compound	space group	method	ρ_0λ product [×10⁻¹⁶ Ω m²]
Ba3Pb2As3	C2/m	ML-r2SCAN+rVV10	73
Cu2Rh2IrPt2	C2/m	ML-r2SCAN	10.8
Ca3Al2Sb4	C2/m	ML-r2SCAN+rVV10	388
Ti2Zr3Rh	C2/m	ML-r2SCAN	19.1
Ti5NiRh4	P4/mmm	ML-r2SCAN	8.6
ScNiAl2	P4/mmm	ML-r2SCAN	12.8
BaZnPtTe3	P4/nmm	ML-r2SCAN	54.1
LaPd	Cmcm	ML-r2SCAN	12.2
ZrCo4Sn2Ge4	I-42m	ML-r2SCAN	22.8
Ni6SnTe2	I4mm	ML-r2SCAN	17.7
Au2Zr2Ge	C2/c	ML-r2SCAN	21.2
Sc2AlAs12S24	R3	ML-r2SCAN	128
RuNiP	Pnma	ML-r2SCAN	16.0
Tm10In6CoHg2Rh3	Immm	ML-r2SCAN	31.4
Pb4S3	R-3m	ML-r2SCAN+rVV10	151
Nb3Sc2B6	Cmmm	ML-r2SCAN	16.6
Fe6Cu5Rh	Immm	ML-r2SCAN	9.9
Hf6C5O	C2/m	ML-r2SCAN	16.0
NbRuP2	P4/mmm	ML-r2SCAN	9.8
NiIr2Zn	P4/mmm	ML-r2SCAN	8.3
SnRu2Zn2	P4/mbm	ML-r2SCAN	28.8
Ba2Eu4As3O2	Cmmm	ML-r2SCAN+rVV10	255
RhZr5Ag4	P4/mmm	ML-r2SCAN	13.0
Ba3La3Th4Co6Ag12	Pm	ML-r2SCAN	34.7
Ca2Zn2Cu2SnPd3	I-4m2	ML-r2SCAN	13.6
BaMg2Ni	Cmcm	ML-r2SCAN	19.1
La5Ru2Pt	I4/mcm	ML-r2SCAN	23.9
La3Bi2Se	P-3m1	ML-r2SCAN+rVV10	33.4
Lu2PaH5	P-1	ML-r2SCAN	33.5
Zr2V4Al3N3	C2/c	ML-r2SCAN	33.2
LaYSc2S4	P2/m	ML-r2SCAN	11.5
BaTb9Zr2Al6	R-3m	ML-r2SCAN	33.7